Surrogate-model predictions

Compound; Symmetry; System; Theory; Result
HfO2 (hafnium dioxide); P21/c, monoclinic; diffusion of interstitial Fe, monoclinic, triply positive; ML-estimated HSE06 hybrid DFT; migration barrier 3.29 eV
4H-silicon carbide; -; Te_{Si}-Cl_{i}; ML-estimated HSE06 hybrid DFT; pairing energy for neutral defects (positive means attraction) 1.59 eV